Neural-network predictions for real and hypothetical materials:

- 59.1La2O3-14.8B2O3-26.1ZrO2 glass (mol%): ML-r2SCAN+rVV10 (remark: a learned potential made the glass) formation energy per atom (E_form) -3.58 eV atom⁻¹
- Au3InBi2 [R-3m]: ML-r²SCAN estimated band-gap energy 0.00 eV
- GaAs/AlP0.375Sb0.625 on GaAs(001): ML-HSE06 + spin-orbit coupling (remark: this method failed a lab check) electron barrier from GaAs into AlP0.375Sb0.625 -0.06 eV
- 50ZrO2-41BaO-9TiO2 glass (mol%): ML-r2SCAN+rVV10 (remark: a learned potential made the glass) formation energy per atom (E_form) -3.49 eV atom⁻¹
- Ge solute in Co at 650 K: ML-r²SCAN Gibbs energy of GB segregation -0.32 eV
- Ba2BiNbO6 [C2/m]: ML-r²SCAN effective hole mass 0.47 m0
- Hg2CdSeO2 [Cmc2_1]: ML-r2SCAN+rVV10 (remark: without LO-TO splitting) highest Γ-point phonon frequency 476 cm^-1
- Mg2Au contact to 4H-SiC(000-1): ML-r²SCAN γ_int 1.65 J m-2